Estimates, from a fitted model

For each compound: ML-estimated nanoindentation hardness [GPa]; ML-estimated thermal conductivity [W m⁻¹ K⁻¹]; ML-estimated volume per atom [Å³]
Ni$_{4}$Rh$_{3}$ | 1.66, 68, 12.3
Dy$_{2}$V$_{3}$Sb$_{2}$ | 4.06, 3.07, 21
SrSbCuO$_{3}$ | 3.56, 1.44, 16.6
Li10Se7 | 1.29, 2.13, 18.4
Ni$_{0.3}$Co$_{1.7}$B | 11.7, 19.0, 8.8
SrCeAgS$_{3}$ | 2.15, 1.11, 24
Tl$_{2}$Ge(FS$_{3}$)$_{2}$ | 0.98, 0.66, 24
K$_{5}$Ga$_{3}$Cl$_{14}$ | 0.67, 0.91, 28
Ho3Al5O12 | 15.1, 9.3, 10.7
Ta$_{0.94}$V$_{0.06}$N | 28.4, 34.9, 10.8
RbSm$_{2}$Tl$_{3}$Se$_{5}$ | 1.22, 0.66, 31
B$_{12}$Sb | 28.7, 29.9, 8.7
GePd$_{5}$ | 3.79, 24.6, 14.7
Nb$_{0.81}$V$_{0.19}$Ge | 8.4, 7.9, 16.2
PtSb0.57In1.29Cd0.06 | 4.83, 14.7, 22
Na$_{0.66}$K$_{0.34}$Ag$_{2}$SbO$_{4}$ | 3.16, 1.42, 14.5
ErCa$_{2}$Sb$_{2}$ | 2.88, 3.70, 29
Fe3S2 | 3.67, 3.57, 13.7
Hf2C [Fd-3m] | 9.1, 31.4, 16.2
Ge$_{5}$Si | 7.6, 17.3, 22
Tl2Se3 | 0.60, 0.54, 28
NaGaP$_{2}$O$_{7}$ | 7.8, 3.23, 11.2
RbSe | 0.65, 0.84, 40
HfZrTaTiVC$_{5}$ | 28.3, 14.8, 11.3
GdAl$_{6}$ | 3.43, 25.7, 19.2
CoSMnIn | 2.95, 3.52, 16.3
MgSi$_{0.92}$Sn$_{0.08}$N$_{2}$Yb$_{0.02}$O$_{0.03}$ | 14.9, 13.7, 11.0
MgGeP$_{2}$ | 8.0, 21.5, 22
Cu$_{1.5}$Ag$_{0.5}$O | 1.70, 3.26, 13.8
Sb$_{2}$Sr$_{2}$Yb | 2.47, 1.37, 34
Y$_{6}$Al$_{14}$Si$_{3}$C$_{18}$ | 10.2, 7.6, 12.4
PbAlTe2 | 1.08, 1.01, 31